Surrogate-model predictions

Calculations on TaS2(0001) on top of CrB4(100) with surrogate r2SCAN+rVV10 yield a work per unit area to separate the interface into two free surfaces of 2.7 J/m2.
Calculations on Ni3Si(110) on top of PrHg(100) with surrogate r2SCAN+rVV10 yield a work per unit area to separate the interface into two free surfaces of 3.7 J/m2.
Calculations on TbAs(100) on top of TaB(010) with surrogate r2SCAN+rVV10 yield a work per unit area to separate the interface into two free surfaces of 2.7 J/m2.
With surrogate r2SCAN+rVV10, we obtain for Cmmm BiTi8O7(010) on R-3 CaSnF6(11-20) (remark: this method failed a lab check: work of separation) a work per unit area to separate the interface into two free surfaces of 1.9 J/m2.
Calculations on Ni3C(11-23) on top of NiGe(001) with surrogate r2SCAN+rVV10 yield a work per unit area to separate the interface into two free surfaces of 3.3 J/m2.
Calculations on P-62m Pd2Si(0001) on 6H SiC(0001)A with surrogate r2SCAN+rVV10 (remark: this method failed a lab check: work of separation) yield a work per unit area to separate the interface into two free surfaces of 3.5 J/m2.
Calculations on BaMoO3(110) on top of CaCd2P2(10-11) with surrogate r2SCAN+rVV10 (remark: this method failed a lab check: work of separation) yield a work per unit area to separate the interface into two free surfaces of 0.7 J/m2.
With surrogate r2SCAN+rVV10, we obtain for MnPt(001) on top of YCo5(10-10) a work per unit area to separate the interface into two free surfaces of 4.3 J/m2.